compound  space group  system  theory  remark  result
cubic Hf3 Sc1  Fm3̄m, no. 225  neutral Hf monovacancy, under hafnium-rich conditions  ML-r2SCAN  -  E_f 2.0 eV
hexagonal Ga1 Li1 Pd2  P6₃/mmc, no. 194  -  ML-r2SCAN  -  estimated energy band gap 0.0 eV
Ba4Ca4Sb4SeS  P1  (010) surface  ML-r2SCAN+rVV10  -  ionisation energy 3.3 eV
rhombohedral O3 P1 Tm1  R3̄, no. 148  -  ML-vdW-DF-cx  4f levels left out  estimated energy band gap 3.6 eV
tetragonal Br1 Pd2 Sn2  I4/mmm, no. 139  (103) slab  ML-r2SCAN  -  work function Φ 4.4 eV
non-crystalline Ge₄₀S₄₁Se₁₉  -  -  an ML model of a learned potential  -  mass density 3.5 g/cc
tetragonal S1 Zr3  I4̄, no. 82  S_Zr + Zr_S antisite pair, charge: 0  ML-r2SCAN  -  energy cost of swapping two nearby atoms 3.0 eV
cubic In3 N1 Ta1  Pm3̄m, no. 221  neutral Ta monovacancy, under tantalum-rich conditions  ML-r2SCAN  -  E_f 0.6 eV